Surrogate-model predictions

At the ML-predicted r2SCAN+rVV10 level, NdGa2(0001) on indium phosphide (110) (remark: this method failed a lab check: work of separation) shows an ideal work of separation (W_sep) of 1.96 J m⁻².
According to ML-predicted r2SCAN+rVV10, R-3c AlF3(0001) on Pnma SrCaSi(001) has an ideal work of separation (W_sep) of 1.61 J m⁻².
At the ML-predicted r2SCAN+rVV10 level, TiRu(110) on monoclinic gallium oxide (100) (remark: this method failed a lab check: work of separation) shows an ideal work of separation (W_sep) of 1.85 J m⁻².
According to ML-predicted r2SCAN+rVV10, NbGa3(101) on LiGa(110) has an ideal work of separation (W_sep) of 2.11 J m⁻².
According to ML-predicted r2SCAN+rVV10, F-43m GaAs(100) on Fd-3m ZnGa2O4(100) has an ideal work of separation (W_sep) of 2.24 J m⁻².
At the ML-predicted r2SCAN+rVV10 level, zinc orthostannate (001) [spinel (100)] on barium hydride chloride (001) shows an ideal work of separation (W_sep) of 0.62 J m⁻².
At the ML-predicted r2SCAN+rVV10 level, monoclinic molybdenum dioxide (10-1) on La4Ti3O12(0001) (remark: this method failed a lab check: work of separation) shows an ideal work of separation (W_sep) of 1.06 J m⁻².
At the ML-predicted r2SCAN+rVV10 level, scandium monosulfide (100) on Co2FeAl(100) shows an ideal work of separation (W_sep) of 2.26 J m⁻².
At the ML-predicted r2SCAN+rVV10 level, nickel monoaluminide (110) on copper gallium oxide (11-20) (remark: this method failed a lab check: work of separation) shows an ideal work of separation (W_sep) of 1.88 J m⁻².
At the ML-predicted r2SCAN+rVV10 level, YGe3(001) on magnesium antimonide (0001) (remark: this method failed a lab check: work of separation) shows an ideal work of separation (W_sep) of 1.11 J m⁻².
According to ML-predicted r2SCAN+rVV10, zirconium nitride (100) on ceria(111) (remark: this method failed a lab check: work of separation) has an ideal work of separation (W_sep) of 2.45 J m⁻².
At the ML-predicted r2SCAN+rVV10 level, Pd3Te2(110) on gold(III) oxide (100) (remark: this method failed a lab check: work of separation) shows an ideal work of separation (W_sep) of 2.17 J m⁻².
At the ML-predicted r2SCAN+rVV10 level, tantalum diantimonide (001) on gold(111) shows an ideal work of separation (W_sep) of 2.6 J m⁻².
According to ML-predicted r2SCAN+rVV10, RbHoS2(0001) on barium trisulfide (001) has an ideal work of separation (W_sep) of 0.3 J m⁻².
At the ML-predicted r2SCAN+rVV10 level, zirconium dodecaboride (100) on zinc germanium phosphide (100) (remark: this method failed a lab check: work of separation) shows an ideal work of separation (W_sep) of 1.9 J m⁻².
At the ML-predicted r2SCAN+rVV10 level, copper germanium telluride (101) on pentatitanium trisilicide (0001) shows an ideal work of separation (W_sep) of 3.07 J m⁻².